Surrogate-model predictions for real and hypothetical materials.

Calculations on Ge₈La₂Ni₃Zr₂ (P4̄, No. 81) with ML-DFT (r2SCAN) yield a rigidity modulus of 62 GPa. Calculations on melt-quenched amorphous (HfO₂)₀.₆₃₃(TiO₂)₀.₂₅₆(In₂O₃)₀.₀₆₁(Al₂O₃)₀.₀₅ with ML-r²SCAN+rVV10 (remark: a learned potential made the glass) yield a modulus of elasticity in tension of 140 GPa. With ML-hybrid DFT (HSE06), we obtain for a Ca₄F₂₂MgTi₃(011) slab (Pmma, No. 51) (from the bulk band edges) an E_vac − E_VBM of 10.6 eV. With ML-DFT (r2SCAN), we obtain for BaMgSn (P4/nmm, No. 129) a room-temperature resistivity of 84 μΩ·cm. Calculations on GeLi₂MgSe₄ (P2₁, No. 4) with ML-DFT (r2SCAN) yield a direction-averaged phonon thermal conductivity of the isotopically pure crystal at room temperature from the Boltzmann transport equation with r2SCAN of 4 W/(m·K). With ML-DFT (r2SCAN), we obtain for CMgMo₃N₄ (R3m, No. 160) a bulk elastic modulus of 315 GPa. Calculations on monolayer PdS2 on Pt(110) with ML-r²SCAN+rVV10 with HSE06 band edges (remark: this method failed a lab check) yield an electron injection barrier of 0.8 eV. Calculations on P₂Pt₃S₈ (Pbam, No. 55) with ML-DFT (r2SCAN) yield a rigidity modulus of 11 GPa. Calculations on Ga₄In₃Pt₂Sn₂ (P2/m, No. 10) with ML-DFT (r2SCAN) yield a plasma frequency of 5.4 eV. Calculations on a single V ↔ Zr site swap in GeVZr (I4/mmm, No. 139) (charge: 0) with ML-DFT (r2SCAN) yield a total energy change on exchanging the positions of two nearby atoms of 2.0 eV. Calculations on Ba2HgTe3 (Pnma) with ML-DFT (r2SCAN) yield a rigidity modulus of 15 GPa. With ML-r²SCAN+rVV10 with HSE06 band edges, we obtain for a Pr(0001)/Cu₂WS₄(001) Schottky contact (remark: this method failed a lab check; 4f levels left out) an electron injection barrier of 0.6 eV. Calculations on amorphous SiO2/HfO2 with an oxide layer of 50% Mg and 50% B with ML-DFT (r2SCAN) (remark: a learned potential made the glass; this method failed a lab check; the HfO2 is largely crystalline) yield a gate threshold voltage shift of -0.27 V. With ML-r²SCAN+rVV10, we obtain for Cr₃C₂(100)/cubic BN(110) (remark: this method failed a lab check) a work of separation (WoS) of 2.6 J/m^2. With ML-r²SCAN with HSE06 band edges, we obtain for Zr3Ir on 3C-SiC(110) (remark: this method failed a lab check) an electron injection barrier of 0.4 eV. Calculations on Nb3TeI6Pt (Imm2) with ML-r²SCAN+rVV10 yield an estimated band-gap energy of 0.3 eV. Calculations on CrO₂₄Pu₃Sb₃Sr₈W (I4/m, No. 87) with ML-DFT (r2SCAN) yield a rigidity modulus of 65 GPa. With ML-DFT (r2SCAN), we obtain for As₃Be₂PSi₂ (R3̄, No. 148) (remark: without LO-TO splitting) a maximum zone-center phonon frequency (no LO-TO splitting) of 576 cm⁻¹. With ML-r²SCAN+rVV10 with HSE06 band edges, we obtain for antisite Al on the Te sublattice in Al₂Te₃ (C2/m, No. 12) (remark: further charges may be stable) a (+1/0) donor level above the valence band of 0.8 eV. With ML-DFT (r2SCAN), we obtain for O₃₂PtTi₁₅ (C2, No. 5) a bulk elastic modulus of 209 GPa. With ML-DFT (r2SCAN), we obtain for Ca dissolved in Ta at 400 K a ΔG_seg at grain boundaries of -1.2 eV. With ML-DFT (r2SCAN), we obtain for Ir₁₀NiSi₆Zn (Pbcm, No. 57) an estimated band-gap energy of 0.0 eV. With an ML model of a dielectric-dependent hybrid + spin-orbit coupling, we obtain for the junction between LaAl₀.₂₅Sc₀.₇₅O₃ and SrSnO₃, strained to K₀.₅Ag₀.₅NbO₃ (001) (remark: this method failed a lab check) a conduction band discontinuity ΔEc (positive if higher in SrSnO₃) of -2.5 eV. Calculations on Fm-3m Pd(111) on P-3m1 BaMg2P2(0001) with ML-r²SCAN+rVV10 (remark: this method failed a lab check) yield a work of separation (WoS) of 2.3 J/m^2.